Estimates, from a fitted model

# ML-estimated atomic volume [Å³]; ML-estimated formation enthalpy [eV/atom]; ML-estimated highest phonon frequency [cm⁻¹]
Al12H7SeNO 13.86, -0.41, 1479
cerium scandium iron silicide CeScFeSi3 17.68, -0.74, 420
KRb6Na6SIO4 25.0, -1.3, 338
CaZnP2SiO9 11.40, -2.8, 1246
strontium nickel tin hydride SrNiSnH 19.20, -0.53, 863
H5PbC2SClO6 (P21/c) 11.58, -1.0, 3349
magnesium gallium aluminum oxide MgGaAlO4 9.77, -3.0, 758
manganese copper cobalt nitride Mn3Cu0.6Co0.4N0.88 11.80, -0.26, 593
Na6Te2ClO8F 15.02, -1.9, 834
SmCr3P2O14 (No. 11) 13.12, -2.3, 1196
niobium germanide Nb2Ge 16.81, -0.47, 302
Ni-In-Ga compound NiIn0.2Ga0.8 12.96, -0.41, 259
erbium phosphide ErP3 19.10, -0.9, 444
scandium copper germanide Sc3Cu4Ge4 15.80, -0.60, 288
V0.9Al0.1SiP2O9 12.17, -2.6, 1286
potassium scandium oxide K2Sc4O7 (No. 2) 13.77, -3.4, 704
CdNiSb4S12 22.5, -0.27, 410
holmium platinum telluride Ho7Pt2Te2 (No. 44) 26.3, -1.1, 167
IGa 32.8, -0.43, 131
strontium lanthanum molybdenum oxide SrLa2Mo4O16 (No. 15) 14.61, -2.6, 929
KMnP2O7 13.19, -2.5, 1216
NaDyAs4O12 13.48, -2.0, 960
EuZnPF 18.18, -2.1, 325
rubidium erbium iodide Rb3Er2I9 43.8, -1.6, 157